{"compound": "ordered RbLiSe₀.₅S₀.₅", "space_group": "P4mm, #99", "method": "ML-r2SCAN+rVV10 shifted to the HSE06 gap", "birefringence at long wavelengths": 0.0155}
{"compound": "BaAl₂O₄ (barium aluminate)", "space_group": "Imma, #74", "method": "ML-r2SCAN meta-GGA", "hydrostatic bulk modulus [GPa]": 128}
{"compound": "GeMo₂O₇", "space_group": "P2₁/c, #14", "method": "ML-HSE06 hybrid DFT", "reflectance below the gap": 0.160}
{"compound": "CoSi₃Pt₃₂", "space_group": "Immm, #71", "method": "ML-r2SCAN meta-GGA", "formation energy with spin-orbit coupling [eV/atom]": -0.15}